Machine-learning estimates, not calculations

hexagonal Ru (10-10) on an AlB2-type YSi2 (10-11) substrate by ML-predicted r²SCAN+rVV10 → work per unit area to separate the interface into two free surfaces 3.94 J/m2
Pm-3m ScRh3(110) on R-3m Ti5Al2C3(0001) by ML-predicted r²SCAN+rVV10 → work per unit area to separate the interface into two free surfaces 5.25 J/m2
hexagonal LaZn5 (0001) on a rhombohedral Ge4As2Te7 (0001) substrate by ML-predicted r²SCAN+rVV10 (remark: this method failed a lab check: work of separation) → work per unit area to separate the interface into two free surfaces 1.05 J/m2
P63/mmc Sr(10-10) on Fm-3m Co(111) by ML-predicted r²SCAN+rVV10 → work per unit area to separate the interface into two free surfaces 2.22 J/m2
cubic Ir3Ge7 (110) on a fcc Au (111) substrate by ML-predicted r²SCAN+rVV10 → work per unit area to separate the interface into two free surfaces 2.06 J/m2
Cmcm Pd3S(111) on I41md NbAs(001) by ML-predicted r²SCAN+rVV10 → work per unit area to separate the interface into two free surfaces 3.71 J/m2
cubic TmAu (100) on a hexagonal NdGa2 (0001) substrate by ML-predicted r²SCAN+rVV10 → work per unit area to separate the interface into two free surfaces 2.84 J/m2
cubic ScNiBi (110) on a post-perovskite CaPtO3 (110) substrate by ML-predicted r²SCAN+rVV10 → work per unit area to separate the interface into two free surfaces 3.82 J/m2
rhombohedral SrCN2 (01-12) on a SiO2 (100) (P41212) substrate by ML-predicted r²SCAN+rVV10 → work per unit area to separate the interface into two free surfaces 2.16 J/m2
B2 HoRh (111) on a delafossite PtCoO2 (0001) substrate by ML-predicted r²SCAN+rVV10 → work per unit area to separate the interface into two free surfaces 5.07 J/m2
I4/mmm WSi2(101) on Im-3m Fe(100) by ML-predicted r²SCAN+rVV10 → work per unit area to separate the interface into two free surfaces 4.29 J/m2
fcc Ag (100) on a CrB-type NiB (110) substrate by ML-predicted r²SCAN+rVV10 → work per unit area to separate the interface into two free surfaces 2.5 J/m2
hexagonal Hf5Ge3 (10-11) on a cubic BaSnO3 (110) substrate by ML-predicted r²SCAN+rVV10 (remark: this method failed a lab check: work of separation) → work per unit area to separate the interface into two free surfaces 3.31 J/m2
cubic Mg2Sn (110) on a cubic ScAuSn (100) substrate by ML-predicted r²SCAN+rVV10 → work per unit area to separate the interface into two free surfaces 1.46 J/m2
pyrite-type PdAs2 (111) on a TiSi2 (001) (Fddd) substrate by ML-predicted r²SCAN+rVV10 → work per unit area to separate the interface into two free surfaces 2.73 J/m2
orthorhombic FeAl6 (111) on a fcc Ni (100) substrate by ML-predicted r²SCAN+rVV10 → work per unit area to separate the interface into two free surfaces 4.55 J/m2
Pnma BaCl2(001) on P-3m1 AgScSe2(10-12) by ML-predicted r²SCAN+rVV10 → work per unit area to separate the interface into two free surfaces 0.53 J/m2
Pm-3m SrHg(110) on Fm-3m Au(100) by ML-predicted r²SCAN+rVV10 → work per unit area to separate the interface into two free surfaces 2.3 J/m2
CsCl-type TmTl (110) on a cubic LaNi2 (111) substrate by ML-predicted r²SCAN+rVV10 → work per unit area to separate the interface into two free surfaces 1.98 J/m2
Ca (001)/K2NiF4-type Sr2TiO4 (001) by ML-predicted r²SCAN+rVV10 (remark: this method failed a lab check: a work of adhesion's change between two substrates) → reversible work per unit area to separate the interface into two free surfaces 0.76 J/m2
tetragonal Rb2CaH4 (001) on an orthorhombic Si2CN4 (100) substrate by ML-predicted r²SCAN+rVV10 → work per unit area to separate the interface into two free surfaces 0.98 J/m2
Fm-3m InTe(111) on Pnnm Zr2Se(010) by ML-predicted r²SCAN+rVV10 → work per unit area to separate the interface into two free surfaces 2.07 J/m2
bcc Mo (110) on a bcc Li (110) substrate by ML-predicted r²SCAN+rVV10 → work per unit area to separate the interface into two free surfaces 2.15 J/m2
orthorhombic Na2PtO2 (001) on a mullite-type Bi2Al4O9 (010) substrate by ML-predicted r²SCAN+rVV10 → work per unit area to separate the interface into two free surfaces 0.79 J/m2
orthorhombic CrB (111) on a body-centered tetragonal In (110) substrate by ML-predicted r²SCAN+rVV10 → work per unit area to separate the interface into two free surfaces 1.96 J/m2
hexagonal CaAgAs (10-10) on an orthorhombic ScAlO3 (110) substrate by ML-predicted r²SCAN+rVV10 → work per unit area to separate the interface into two free surfaces 1.17 J/m2
cubic PrB6 (111) on a cubic Ba2MgWO6 (111) substrate by ML-predicted r²SCAN+rVV10 (remark: this method failed a lab check: work of separation) → work per unit area to separate the interface into two free surfaces 1.17 J/m2
D022 NbGa3 (001) on an orthorhombic SrNbO3 (101) substrate by ML-predicted r²SCAN+rVV10 → work per unit area to separate the interface into two free surfaces 1.95 J/m2
cubic Ti2C (100) on a tetragonal TiAlN2 (001) [rock salt (100)] substrate by ML-predicted r²SCAN+rVV10 → work per unit area to separate the interface into two free surfaces 4.94 J/m2
Fdd2 Y3Ge5(011) on Cmcm Pd3Te2(010) by ML-predicted r²SCAN+rVV10 → work per unit area to separate the interface into two free surfaces 2.01 J/m2
tetragonal Bi2OS2 (001) on a tetragonal CuInS2 (110) substrate by ML-predicted r²SCAN+rVV10 → work per unit area to separate the interface into two free surfaces 0.39 J/m2
I41/amd YSi2(001) on Imma Zn2SnO4(001) [spinel (100)] by ML-predicted r²SCAN+rVV10 (remark: this method failed a lab check: work of separation) → work per unit area to separate the interface into two free surfaces 1.84 J/m2